Machine-learned estimates follow: all values approximate what the named method would give, and none is a calculation or measurement. Some random noise has been added.

The surrogate r²SCAN value of the dopant segregation energy (positive if the dopant prefers the semiconductor interior to every interface site) for the Mn_i defect at the interface between Rh2Ge (Co2Si type) and Si(100) (remark: an idealized interface) is -2.3 eV.
For the interface between Au(111) and NbSi2(11-21) (C40 structure) containing hydrogen at a coverage of 1/3 ML (remark: this method has passed no lab check, and failed one on pairs that react), we find the surrogate r2SCAN+rVV10 relaxed work of separation to be about 2.0 J/m2.
In the surrogate HSE description of the Ba-N pair (Ba_Si–N_i) in Si, the association energy (positive = bound) for neutral pair from neutral constituents is 2.45 eV.
For one lithium atom in an interstitial position in the interfacial region of Nb/Si(100) (remark: an idealized interface), the minimum segregation energy (interface minus semiconductor interior, at the most favourable site) expected from surrogate r²SCAN is -0.6 eV.
In the surrogate HSE description of substitutional magnesium complexed with substitutional rhenium in Ge (germanium), the binding energy (positive if they attract) (between neutral defects) is 1.0 eV.
The surrogate r2SCAN+rVV10 number for the relaxed work of adhesion of the Cu(111)/LaScO3(100) (orthorhombic perovskite structure) interface with nitrogen at 8.0 atoms per nm² (remark: this method failed a lab check: a work of adhesion's change between two substrates) is about 0.5 J/m2.
Q: What is the surrogate r2SCAN+rVV10 relaxed separation work for Mo(110) on NaCl(110) (rock salt structure) with 1/4 ML of boron between them (remark: this method failed a lab check: a work of adhesion's change between two substrates)? A: 0.5 J/m2.
The predicted interfacial work of separation for the In(101)/C-terminated W2C(110) (ζ-Fe2N structure) interface after the addition of 2.5 atoms/nm² of fluorine (remark: not checked against measurements), using surrogate r²SCAN, is 0.82 J/m2.
Going by surrogate HSE, the binding energy (positive if they attract) (between neutral defects) for the Nb–Hf complex (Nb_Si–Hf_i) in β-silicon nitride (P63/m) should be about 1.4 eV.
For interstitial nickel sitting between the TaCr2 film and the Si(111) surface (remark: an idealized interface), the segregation energy (minimum dopant energy over interface sites minus its energy within the semiconductor) expected from surrogate r²SCAN is -1.6 eV.
For the TiN(001)/Ti-terminated Ti2AlC(0001) (211 MAX structure) interface with 12.4 atoms of sulfur per square nanometre (remark: this method has passed no lab check, and failed one on pairs that react), the surrogate r2SCAN+rVV10 relaxed separation work is 1.52 J/m2.
For an extra oxygen atom between lattice sites where Eu meets Ge(100) (remark: an idealized interface), we find the surrogate r²SCAN best-site segregation energy to be about -2.9 eV.
The surrogate r²SCAN functional places the work of separation after relaxation for an interface holding chlorine at 0.38 monolayer coverage between Ag(111) and Ta-terminated TaN(10-12) (tungsten carbide structure) (remark: not checked against measurements) at 0.2 J/m2.
Question: For Sb substituting for Zr neighboring Au substituting for Zr in monoclinic zirconium oxide (P21/c), what is the binding energy (neutral pair from neutral constituents, > 0 is attractive) in surrogate HSE? Answer: 3.51 eV.
The predicted relaxed work of separation (impurity left on the energetically preferred surface) for the Al(111)/Zr-terminated ZrB2(0001) (aluminium diboride structure) interface with an amount of magnesium equivalent to 0.44 ML (remark: this method has passed no lab check, and failed one on pairs that react), using surrogate r2SCAN+rVV10, is 2.6 J/m2.
